{"compound": "LiNbSeO6", "space_group": "R3, #146", "method": "ML-r²SCAN shifted to the HSE06 gap", "direct absorption at 589 nm [per μm]": 0.0}
{"compound": "LiUOBr4", "space_group": "C2/m, #12", "method": "ML-r²SCAN+rVV10 shifted to the HSE06 gap", "direct absorption at 589 nm [per μm]": 0.0}